| Formula | Space group | Case | Method | Remark | Result |
|---|---|---|---|---|---|
| cubic Cu2O | #224 | point defect Zn(Cu) | ML-HSE | further charges may be stable | transition level above valence band (+1/0) 1.30 eV |
| SiS2 | C2/c | Si vacancy | ML-r²SCAN | further charges may be stable | transition level above valence band (0/-1) 2.03 eV |
| Ca4As2O(001) grown on ZrOS(110) | - | - | ML-r²SCAN+rVV10 with HSE06 band edges | - | valence offset (film less substrate) 2.14 eV |
| cubic ZnMoO4 | #215 | - | ML-r²SCAN+U | - | shear modulus 12.5 GPa |
| Na3CeU2N6 | C2/m | - | ML-r²SCAN | - | electronic permittivity 6.99 |
| TaNbN3F | C2 | - | ML-r²SCAN | - | electronic permittivity 8.8 |
| orthorhombic TaNbB | #69 | (100)-oriented surface | an ML model of the study of adsorption in HSE06+D4 (starting from r²SCAN's structures) | - | adsorption energy of O by HSE06+D4 -2.75 eV |
| WP2(010)/Mg(10-10) junction | - | - | ML-r²SCAN+rVV10 | this method failed a lab check | work of separation 1.69 J/m² |
| monoclinic HfMn2SnS6 | #10 | 300 K | ML-r²SCAN | - | isotopically pure lattice thermal conductivity 1.65 W/(m K) |
| NbS on top of ZnS(001) | - | - | ML-r²SCAN with HSE06 band edges | this method failed a lab check | electron barrier 1.44 eV |
| Ni impurity in Ti at T = 650 K | - | - | ML-r²SCAN | - | free energy of segregation to grain boundaries -0.63 eV |
| monoclinic TlBi3Ga7SbS18 | #6 | point defect V(S)^{×}, in the sulfur-rich limit | ML-HSE06+D3 | - | defect formation energy 1.68 eV |
| glassy In13Ge15Si34S38 | - | - | ML-r²SCAN with HSE06's shift | a learned potential made the glass; this method failed a lab check | predicted Tauc gap 1.09 eV |
| monoclinic CeHfSb | #9 | - | ML-r²SCAN | - | predicted band gap 0.00 eV |
| In0.125Al0.75Ga0.125N/GaN heterojunction (substrate: Al0.375Ga0.625N(0001)) | - | - | ML-HSE06 with spin–orbit coupling | this method failed a lab check | hole barrier from the first layer into the second -0.40 eV |
| tetragonal LaMgPd5P2 | #123 | (001)-oriented surface | ML-GGA-PBEsol | - | work function 2.50 eV |
| monoclinic CaH2At2 | #12 | - | ML-HSE | - | predicted band gap 4.35 eV |
| P-3m1 MgBr2(0001) on Pnnm RuAs2(101) | - | - | ML-r²SCAN+rVV10 | this method failed a lab check | work of separation 0.26 J/m² |
| cubic ordered In1.5Ga0.5O3 | #206 | point defect S(O) | ML-HSE | further charges may be stable | transition level above valence band (0/-1) 3.40 eV |
| HgxMg1−xTe (x = 0.0625)/CdxMg1−xTe (x = 0.8125) heterojunction (substrate: CdTe(001)) | - | - | ML-HSE06 with spin–orbit coupling | this method failed a lab check | hole barrier from the first layer into the second -0.44 eV |
| RhSi on top of AlGaAs2(001) | - | - | ML-r²SCAN | - | interface energy 1.31 J/m² |
| YRh2(100)/SrPtF6(01-12) [R-3] junction | - | - | ML-r²SCAN+rVV10 | this method failed a lab check | work of separation 4.11 J/m² |
| hexagonal Ti4GaSn | #187 | - | ML-r²SCAN | - | bulk modulus 120 GPa |
| β-Al1.5In0.5O3/β-Al0.5Ga1.5O3 on β-Al0.25Ga1.75O3(001) | - | - | an ML model of a dielectric-dependent hybrid with spin–orbit coupling | this method failed a lab check | hole barrier from the first layer into the second -0.25 eV |